ML-HSE06 with spin–orbit coupling gives the InGaAs (In fraction 0.3125)/In0.5Al0.25Ga0.25P interface, (001) orientation, at the in-plane lattice constant of InP (remark: this method failed a lab check) a valence-band edge of the first layer above that of the second layer of 0.46 eV. ML-HSE06 with spin–orbit coupling predicts that the InGaAs (In fraction 0.8125)/In0.75Ga0.25As0.375P0.625 interface, (110) orientation, at the in-plane lattice constant of InP (remark: this method failed a lab check) has a valence-band edge of the first layer above that of the second layer of 0.36 eV. ML-HSE06 with spin–orbit coupling gives the In0.0625Al0.0625Ga0.875P/In0.0625Al0.25Ga0.6875P interface, (001) orientation, at the in-plane lattice constant of GaAs (remark: this method failed a lab check) a valence-band edge of the first layer above that of the second layer of 0.11 eV. ML-HSE06 with spin–orbit coupling predicts that Hg0.1875Cd0.8125S/Cd0.875Mg0.125S on Al0.4375Ga0.5625As(001) (remark: this method failed a lab check) has a valence-band edge of the first layer above that of the second layer of 0.24 eV. ML-HSE06 with spin–orbit coupling gives the GaAsSb (Sb fraction 0.125)/AlAsSb (Sb fraction 0.5) interface, (110) orientation, at the in-plane lattice constant of GaAs (remark: this method failed a lab check) a valence-band edge of the first layer above that of the second layer of -0.01 eV. ML-HSE06 with spin–orbit coupling gives the SiGe (Ge fraction 0.875)/Ge interface, (001) orientation, at the in-plane lattice constant of Si0.3125Ge0.6875 (remark: this method failed a lab check) a valence-band edge of the first layer above that of the second layer of -0.13 eV. ML-HSE06 with spin–orbit coupling gives the InGaAs (In fraction 0.625)/Al0.0625Ga0.9375As0.8125Sb0.1875 interface, (001) orientation, at the in-plane lattice constant of AlP (remark: this method failed a lab check) a valence-band edge of the first layer above that of the second layer of -0.05 eV. ML-HSE06 with spin–orbit coupling gives In0.25Ga0.75Sb/In0.625Ga0.375As0.4375Sb0.5625 on InAs(001) (remark: this method failed a lab check) a valence-band edge of the first layer above that of the second layer of 0.24 eV. ML-HSE06 with spin–orbit coupling predicts that In0.8125Al0.1875P/InAs0.4375P0.5625 on In0.625Ga0.375As0.4375P0.5625(110) (remark: this method failed a lab check) has a valence-band edge of the first layer above that of the second layer of -0.48 eV. ML-HSE06 with spin–orbit coupling gives the Ge/In0.0625Al0.75Ga0.1875As0.3125P0.6875 interface, (001) orientation, at the in-plane lattice constant of GaAs (remark: this method failed a lab check) a valence-band edge of the first layer above that of the second layer of 1.27 eV. ML-HSE06 with spin–orbit coupling gives In0.625Ga0.375As0.875P0.125/In0.3125Al0.5Ga0.1875As on GaAs(001) (remark: this method failed a lab check) a valence-band edge of the first layer above that of the second layer of 0.31 eV. ML-HSE06 with spin–orbit coupling predicts that the GaAs/AlGaP (Al fraction 0.5) interface, (001) orientation, at the in-plane lattice constant of Al0.75Ga0.25As (remark: this method failed a lab check) has a valence-band edge of the first layer above that of the second layer of 0.59 eV.